Estimates, from a fitted model

# ML-estimated heat of formation [eV/atom]; ML-estimated heat conductivity [W/(m K)]
Pb0.4Ca0.21Fe0.09Mn0.3MoO4, -2.03, 1.5
Rb2RuCl6, -1.51, 0.8
RuSn3, -0.18, 6.8
ZnTe2, -0.34, 1.5
Co3Ge, -0.13, 25
Cu3Te2, -0.13, 5.9
Mn2Ir, -0.26, 23
Na3Yb6IO10, -3.15, 2.9
Ge0.09TePb0.91, -0.34, 1.5
Nd4In2Te6Se3, -1.37, 0.73
Rb2Sb3, -0.40, 0.9
NiO4, -0.38, 10
KP15, -0.11, 4.2
Na3CuAsH3F13, -2.31, 1.5
CuC6Cl8, -0.18, 1.7
YbRhO3, -2.32, 5.6
TiInRe2, -0.16, 20
Ta2H, -0.11, 36
SnGe2, 0.02, 12
Al3Ir, -0.70, 10
KRb2AlSnO5, -2.28, 1.6
LiBrO3 (P21/m), -0.73, 1.5
ScAs2, -0.89, 12
AgPdCl3, -0.66, 0.77